Machine-learning estimates, not calculations

compound	method	remark	result
film of TaC (100) on RuTe2 (100)	ML-estimated r2SCAN+rVV10	this method failed a lab check: work of separation	ideal work of separation (W_sep) 1.2 J/m2
I4/mmm NbPd3(001) on Pnma La2TiO5(100)	ML-estimated r2SCAN+rVV10	this method failed a lab check: work of separation	ideal work of separation (W_sep) 2.6 J/m2
film of Cu (110) on SrCaGe (100)	ML-estimated r2SCAN+rVV10	this method failed a lab check: work of separation	ideal work of separation (W_sep) 1.7 J/m2
film of Cu (100) on HfPdSn (110)	ML-estimated r2SCAN+rVV10	this method failed a lab check: work of separation	ideal work of separation (W_sep) 3.2 J/m2
film of LaPb3 (100) on TaB (010)	ML-estimated r2SCAN+rVV10	-	ideal work of separation (W_sep) 2.7 J/m2
film of TiRu (110) on bcc W (110)	ML-estimated r2SCAN+rVV10	-	ideal work of separation (W_sep) 6.5 J/m2
film of PtP2 (100) on CsCl (100)	ML-estimated r2SCAN+rVV10	-	ideal work of separation (W_sep) 0.6 J/m2
film of NbSb2 (001) on ScSb (100)	ML-estimated r2SCAN+rVV10	-	ideal work of separation (W_sep) 1.5 J/m2
film of MoP (10-11) on SiO2 (101) (I-42d)	ML-estimated r2SCAN+rVV10	this method failed a lab check: work of separation	ideal work of separation (W_sep) 2.2 J/m2
film of Zr5Si3 (0001) on Ge2As2Te5 (0001)	ML-estimated r2SCAN+rVV10	this method failed a lab check: work of separation	ideal work of separation (W_sep) 2.6 J/m2
film of ZnAs2 (100) on Cu3TaS4 (100)	ML-estimated r2SCAN+rVV10	-	ideal work of separation (W_sep) 0.6 J/m2
film of LaMg (110) on Ga2Te5 (121)	ML-estimated r2SCAN+rVV10	this method failed a lab check: work of separation	ideal work of separation (W_sep) 2 J/m2
Pnma LaInO3(001) on Fd-3m ZnGa2O4(110)	ML-estimated r2SCAN+rVV10	-	ideal work of separation (W_sep) 2.4 J/m2
film of WC (10-10) on V3B2 (100)	ML-estimated r2SCAN+rVV10	-	ideal work of separation (W_sep) 6.2 J/m2
film of Sn2S3 (101) on GaP (110)	ML-estimated r2SCAN+rVV10	-	ideal work of separation (W_sep) 0.4 J/m2
film of Ta2Te3 (20-1) on fcc Co (110)	ML-estimated r2SCAN+rVV10	-	ideal work of separation (W_sep) 1.3 J/m2
Im-3m Na(110) on P-31m Ta2N(11-2-1)	ML-estimated r2SCAN+rVV10	-	ideal work of separation (W_sep) 1.2 J/m2
film of BeS (111)A on Rb2TeCl6 (111)	ML-estimated r2SCAN+rVV10	-	ideal work of separation (W_sep) 0.5 J/m2
film of AlAs (100) on BiOCl (001)	ML-estimated r2SCAN+rVV10	-	ideal work of separation (W_sep) 0.7 J/m2
film of W2C (010) on cubic ZnS (110)	ML-estimated r2SCAN+rVV10	this method failed a lab check: work of separation	ideal work of separation (W_sep) 2.1 J/m2
Ni (001) on a SrMoO4 (001) (scheelite structure) substrate	ML-estimated r2SCAN+rVV10	this method failed a lab check: a work of adhesion's change between two substrates	separation work 1.2 J/m2
film of CoPt (100) on Ta2Si (211)	ML-estimated r2SCAN+rVV10	-	ideal work of separation (W_sep) 4.7 J/m2
film of PtGe2 (110) on WC (10-10)	ML-estimated r2SCAN+rVV10	-	ideal work of separation (W_sep) 2.4 J/m2
R-3c Cr2O3(01-12) on R-3c InF3(10-14)	ML-estimated r2SCAN+rVV10	-	ideal work of separation (W_sep) 1.6 J/m2
P6/mmm TiB2(0001) on P-3c1 Mg4Ta2O9(0001)	ML-estimated r2SCAN+rVV10	this method failed a lab check: work of separation	ideal work of separation (W_sep) 2.7 J/m2
film of NbP (103) on CuPN2 (101)	ML-estimated r2SCAN+rVV10	this method failed a lab check: work of separation	ideal work of separation (W_sep) 2 J/m2
film of HfIr3 (110) on Nd2S3 (101)	ML-estimated r2SCAN+rVV10	this method failed a lab check: work of separation	ideal work of separation (W_sep) 2.3 J/m2
film of YCu5 (10-10) on LaCu2 (10-11)	ML-estimated r2SCAN+rVV10	-	ideal work of separation (W_sep) 2.4 J/m2
Ce (111) on a WO2 (100) (tugarinovite structure) substrate	ML-estimated r2SCAN+rVV10	this method has passed no lab check, and failed one on pairs that react	separation work 2.6 J/m2
Fm-3m Co2MnGe(111) on Pbcn W2C(010)	ML-estimated r2SCAN+rVV10	-	ideal work of separation (W_sep) 5.2 J/m2
film of LuIr2 (110) on TiSi2 (021) (Cmcm)	ML-estimated r2SCAN+rVV10	-	ideal work of separation (W_sep) 4.6 J/m2
film of GaSb (100) on SiSe2 (010)	ML-estimated r2SCAN+rVV10	-	ideal work of separation (W_sep) 0.4 J/m2